A fitted model's guesses for real and hypothetical materials (not simulated directly):

## Ba2ScAsS5 (space group Cmc21)
ML-hybrid DFT (HSE06) results
αel: 35 Å³ per formula unit

## Mn2Zn6InGa3Pd (space group P-6)
ML-DFT (r2SCAN) results
imaginary dielectric function ε2 (interband only) at 1.5 eV: 36

## Sc2Mn2Cr2N (space group P4/m)
ML-DFT (r2SCAN) results
lowest Drude plasma frequency: 1.3 eV

## ReBa4I3 (space group P2/c)
ML-r²SCAN+rVV10 results
ρλ product along the least favorable axis: 276 ×10⁻¹⁶ Ω m²

## amorphous C55N20Nb23O2 at 3.035 g/cm³
ML-r²SCAN+rVV10 results
remark: a learned potential made the glass
average nearest-neighbor bond length: 1.70 Å

## PuLa3Cs3O8 (space group R-3m)
ML-r²SCAN shifted to the HSE06 gap results
direct-transition absorption onset at α = 10 × 10⁴ cm⁻¹: 5.7 eV

## Sr2Rh3P3 (space group Immm)
ML-DFT (r2SCAN) results
unscreened plasma energy of the conduction electrons: 2.9 eV

## Sn4VNb (space group Pm)
ML-DFT (r2SCAN) results
spin polarization at the Fermi level: 4 %

## Rh4Mn13U2N4 (space group P-3m1)
ML-DFT (r2SCAN) results
largest principal plasma frequency: 2.1 eV

## BaCdSnPdO6 (space group P-1)
ML-DFT (r2SCAN) results
energy separation to the next conduction band: 0.1 eV

## Y4Al2Ga15Sn2 (space group P4/mmm)
ML-DFT (r2SCAN) results
CIELAB lightness: 88

## GaZnAs3 (space group Pnn2)
ML-r²SCAN+rVV10 and r²SCAN results
max. e31,f (clamped film): 0.17 C/m²

## CsNaS (space group Fm-3c)
ML-hybrid DFT (HSE06) results
estimated direct band gap: 3.6 eV

## Ga9Sr4B3O22 (space group C2/m)
ML-r²SCAN0, of the electrons alone, at long wavelengths results
optical refractive index: 1.7

## Pd13Cu12Zn4Al17 (space group Cm)
ML-DFT (r2SCAN) results
ρλ: 13 ×10⁻¹⁶ Ω m²

## ordered CdTe0.75S0.25 (space group Pmm2)
ML-r²SCAN+rVV10 and r²SCAN results
electron-polaron binding energy Eb: 8 meV